Estimates, from a fitted model

Columns: ML-estimated band gap [electronvolts]; ML-estimated bulk modulus B [gigapascals]; ML-estimated coefficient of thermal conductivity [W/(cm K)]
Ba₂GaIn₀.₉₅Fe₀.₀₅O₅ | 3.0 110 0.0238
Sr₃BiP₂.₉₇As₀.₀₃O₁₂ | 4.0 78 0.0146
GaNaSe₂ | 2.9 30.9 0.0162
SbS₃ | 1.9 18.0 0.0201
EuFe₂P₂S₈F₂ | 2.0 35.9 0.0145
BaMgS₂ | 3.8 51 0.0181
AlBi₂S₂ICl₄ | 1.7 24.8 0.0060
EuTm₂Te₄ | 1.2 42.8 0.0098
Cr₀.₄₆Sc₀.₅₄Br₃O₉ | 3.1 23.2 0.0176
CaV₂Hg₂Te₈ | 0.54 28.3 0.00498
Hg₃AsSe₄Cl | 2.2 29.4 0.00369
CsAlP₂O₇ | 7.5 55 0.0197
Ba₀.₃Sr₀.₇Br₂ | 6.1 25.8 0.0067
Al₀.₁₂In₀.₄₈Ga₀.₃₈PPd₀.₀₂ | 2.0 77 0.074
Fe₀.₃In₀.₇CuSe₂ | 1.1 53 0.0228
Al₂NiSe₄ | 1.3 39.3 0.0399
Cu₃Nb₂YbS₁₁ | 1.3 38.2 0.0202
Mg₀.₉₈Ni₀.₀₂F₂ | 10.2 105 0.164
WSe₀.₅₂S₁.₄₈ | 1.9 58 0.500
CuHgAsS3 [C2/c] | 1.6 43.2 0.0072
Cd0.89Hg0.11S | 2.0 60 0.0334
Pr₃Ru₂S₈Br | 1.0 72 0.0116
Sn₀.₉Pb₀.₁Br₂ | 3.1 19.7 0.0054
K3CdBi5O10 [P21/c] | 2.8 39.0 0.0100